Learned estimates of DFT results for real and hypothetical materials (not calculations).

We ran ML-hybrid DFT (HSE06) on Bi2CrIn2S6 in C2/m and found that its high-frequency dielectric constant is 10. We ran ML-r²SCAN+rVV10 on the (11-20) surface of RbPrCdS3 in P-6c2 (from the bulk band edges) (remark: 4f levels left out) and found that its E_vac − E_VBM is 5.2 eV. We ran ML-DFT-PBEsol on Ti4Na3O8 in R-3m and found that its ΔH_f is -2.7 eV/atom. When Ag2CaGeSe4 in Pmn21 is calculated with ML-hybrid DFT (HSE06), the predicted energy band gap is 1.7 eV. When the Pnma TiB(001)/I-42d CuAlTe2(001) contact is calculated with ML-r²SCAN+rVV10 with HSE06 band edges (remark: this method failed a lab check), the E_c − E_F at the interface is 1.5 eV. When Pm-3m ZrRh3(100) on Fm-3m MgO(100) is calculated with ML-r²SCAN+rVV10 with HSE06 band edges (remark: this method failed a lab check), the E_c − E_F at the interface is 3.2 eV. When Sr(SBr)Cl·2H2O in P4/nmm is calculated with ML-hybrid DFT (HSE06), the predicted energy band gap is 5.0 eV. We ran ML-r²SCAN+rVV10 on K2Rb3IO6 in C2/m and found that its shear modulus is 24 GPa. When FeMgCsH7 in C2 is calculated with ML-DFT (r2SCAN), the average electron effective mass is 1.4 mₑ. When a β-Ga2O3/β-AlIn0.25Ga0.75O3 heterostructure, (001) orientation, at the in-plane lattice constant of β-Al1.25In0.25Ga0.5O3 is calculated with an ML model of a dielectric-dependent hybrid + spin-orbit coupling (remark: this method failed a lab check), the conduction-band edge of β-AlIn0.25Ga0.75O3 above that of β-Ga2O3 is 0.5 eV. We ran ML-r²SCAN+rVV10 on amorphous (SnO2)0.51(CaO)0.29(WO3)0.2 (remark: a learned potential made the glass) and found that its per-atom formation energy is -2.2 eV/atom. When In0.1875Ga0.8125P/In0.5625Ga0.4375P on InP(001) is calculated with ML-HSE06 + spin-orbit coupling (remark: this method failed a lab check), the conduction-band edge of In0.5625Ga0.4375P above that of In0.1875Ga0.8125P is 0.0 eV. We ran ML-r²SCAN+rVV10 on the (110) facet of ordered GaAs0.25P0.75 in P-43m and found that its specific surface energy is 1.0 J m⁻². When AlCsAs2Se2S5 in C2 is calculated with ML-r²SCAN+rVV10, the average electron effective mass is 0.9 mₑ. We ran ML-DFT (r2SCAN) on amorphous Ta43Mg34Bi23 oxide (remark: a learned potential made the glass) and found that its low-frequency dielectric constant is 19. When the (130) surface of Tl2UF6 in Cmcm (from the bulk band edges) is calculated with ML-hybrid DFT (HSE06), the E_vac − E_VBM is 6.1 eV. When Si2PSe3 in Immm is calculated with ML-r²SCAN+rVV10, the bulk modulus is 38 GPa. We ran ML-hybrid DFT (HSE06) on YLi3N2 in P-3m1 and found that its high-frequency dielectric constant is 5.7. We ran ML-r²SCAN+rVV10 on amorphous Zn47Sn46Al7 oxide (remark: a learned potential made the glass) and found that its tensile modulus is 118 GPa. We ran ML-r²SCAN with HSE06 band edges on CaBi2/Ge(111) (remark: this method failed a lab check) and found that its E_c − E_F at the interface is 0.5 eV. When ScNiGa2/InAlAs2(110) is calculated with ML-DFT (r2SCAN), the interfacial energy per unit area (γ_int) is 0.5 J m⁻². We ran ML-hybrid DFT (HSE06) on ZrHfPCO6 in Ibca and found that its predicted energy band gap is 2.8 eV. When Fddd RuAl2(001) on C2/c VS4(11-1) is calculated with ML-r²SCAN+rVV10 with HSE06 band edges, the valence-band edge of RuAl2 above that of VS4 is 1.0 eV. When C14H10Br2Nd2N4 in P21/c is calculated with ML-r²SCAN+rVV10, the valence-band hole effective mass is 4 mₑ. We ran ML-r²SCAN+rVV10 with HSE06 band edges on P6/mmm NbAu2(11-20) on F-43m CdS(110) (remark: this method failed a lab check) and found that its E_c − E_F at the interface is 0.1 eV. When amorphous Ge45Zn36Sn19 oxide is calculated with ML-DFT (r2SCAN) (remark: a learned potential made the glass), the low-frequency dielectric constant is 11. When monolayer HfS2 on TiTe2 is calculated with ML-r²SCAN+rVV10 with HSE06 band edges (remark: this method failed a lab check), the E_c − E_F at the interface is 0.3 eV. We ran ML-DFT (r2SCAN) on Ni4In7P7 in R3 and found that its bulk modulus is 90 GPa. We ran ML-DFT (r2SCAN) on the (001) facet of GaMg3Sc4 in P4/mmm and found that its r2SCAN E_ad(H2O) is -1.0 eV. We ran ML-r²SCAN+rVV10 on C14K10N4O6 in P21/c and found that its ΔH_f is -0.7 eV/atom. When EuSi6 in Pm-3m is calculated with ML-DFT (r2SCAN), the predicted energy band gap is 0.0 eV. When P-1 HfZrO4(001) [baddeleyite (001)] on F-43m BAs(110) is calculated with ML-r²SCAN+rVV10 with HSE06 band edges, the valence-band edge of HfZrO4 above that of BAs is -3.9 eV.